crystal, space group, case, functional, surface energy γ [J/m2]
AmSbSc, I4/mmm, (105) face, ML-r²SCAN, 0.96
CaO₄ZnZr, Imma, (110) face, ML-r²SCAN, 0.90
RhSbSe, P2₁3, (100) face, ML-r²SCAN, 1.01
F₄Ir₂Nb₃O₆, R3̄, (31̄2̄1) face, ML-r²SCAN, 0.77
ordered Ba₂.₅Sr₀.₅Sb₂, C2/m, (101) face, ML-r2SCAN+rVV10, 0.50
CaPd3Si2, Imma, (101) surface, ML-r²SCAN, 1.24
HfMgSb₂, Pmmn, (031) face, ML-r²SCAN, 0.62
MgNa₂S₄Sn, Fddd, (011) face, ML-r2SCAN+rVV10, 0.41